Neural-network predictions for materials that may not exist:

Within ML-hybrid DFT (HSE06), GeMo2Te4 [Pnnm] is found to have an estimated band gap of 0.87 eV.
Zn2Sr3Si4 [No. 12] was studied in ML-hybrid DFT (HSE06), where its estimated band gap equals 0.00 eV.
BiAl7In7CuAs16 [No. 5] was studied in ML-hybrid DFT (HSE06), where its estimated band gap equals 0.00 eV.
Within ML-hybrid DFT (HSE06), Ir2AlNa3S6 [No. 12] is found to have an estimated band gap of 2.65 eV.
Within ML-hybrid DFT (HSE06), ZnSrK2Sb2 [No. 33] is found to have an estimated band gap of 1.12 eV.
Within ML-hybrid DFT (HSE06), Li2FrGePSe8 [No. 4] is found to have an estimated band gap of 2.44 eV.
In2TlRb3K6Br12 [No. 1] was studied in ML-DD-RSH-CAM with spin-orbit coupling, where its estimated band gap equals 4.78 eV.
InBe4NaCs2F12 [No. 44] was studied in ML-hybrid DFT (HSE06), where its estimated band gap equals 5.95 eV.
PuP4O12 [No. 60] was studied in ML-hybrid DFT (HSE06), where its estimated band gap equals 3.35 eV.
Mo6H13Br2NO [No. 5] was studied in ML-hybrid DFT (HSE06), where its estimated band gap equals 1.80 eV.
C11H12ClNO3 [P-1] was studied in ML-hybrid DFT (HSE06), where its estimated band gap equals 3.67 eV.
Within ML-hybrid DFT (HSE06), Hg3Sr3P49 [No. 194] is found to have an estimated band gap of 0.00 eV.
Within ML-hybrid DFT (HSE06), Cu6GeWSe8 [P63mc] is found to have an estimated band gap of 1.25 eV.
Within ML-hybrid DFT (HSE06), Cs6K3Y3Sb4P2 [P63] is found to have an estimated band gap of 1.45 eV.
Within ML-hybrid DFT (HSE06), La6Si3Ge2S3O26 [No. 2] is found to have an estimated band gap of 5.64 eV.
Within ML-hybrid DFT (HSE06), C6H6OVBr [P21] is found to have an estimated band gap of 3.32 eV.
AmCuOTe [No. 129] was studied in ML-hybrid DFT (HSE06), where its estimated band gap equals 0.13 eV.
Bi2BaS4 [No. 166] was studied in ML-hybrid DFT (HSE06), where its estimated band gap equals 1.56 eV.
Within ML-hybrid DFT (HSE06), Pt2NiTe4 [No. 12] is found to have an estimated band gap of 0.00 eV.
C13H8AgF3N4O3S2 [No. 2] was studied in ML-hybrid DFT (HSE06), where its estimated band gap equals 3.27 eV.
Within ML-QSGW, Ru3Zn2O8 [No. 186] is found to have an estimated band gap of 2.40 eV.
Within ML-hybrid DFT (HSE06), C6H12MnN8Se2 [No. 15] is found to have an estimated band gap of 3.80 eV.
Within ML-hybrid DFT (HSE06), WRbCsO2F4 [No. 40] is found to have an estimated band gap of 5.67 eV.
Within ML-hybrid DFT (HSE06), Li4BaIBrCl4 [No. 31] is found to have an estimated band gap of 5.64 eV.